| Formula | Symmetry | Case | Method | E_f [eV] |
|---|---|---|---|---|
| Cu5SnO4(BO3)2 | Pnma | point defect Vac_O⁰, at the O-rich extreme | ML-r²SCAN+U | 3.1 |
| TlRhS | P213 | point defect Vac_Tl⁰, at the Tl-rich extreme | ML-r²SCAN+rVV10 | 1.2 |
| Ti3GeO8 | Amm2 | point defect Vac_Ge⁰, at the Ge-rich extreme | ML-DFT-r2SCAN | 9.3 |
| V6RhAl | Cmmm | neutral V vacancy, V-rich | ML-DFT-r2SCAN | 2.5 |
| Ga2AlN3 | Cmc21 | point defect Vac_Ga⁰, at the Ga-rich extreme | ML-DFT-r2SCAN | 7.6 |
| Zr3GeN2 | P63/mmc | point defect Vac_Ge⁰, at the Ge-rich extreme | ML-DFT-r2SCAN | 1.7 |
| gallium(III) phosphate | Cc | point defect Vac_P⁰, at the P-rich extreme | ML-DFT-r2SCAN | 12.8 |
| Sr2BeZrS5 | Cmc21 | point defect Vac_S⁰, at the S-rich extreme | ML-DFT-r2SCAN | 3.0 |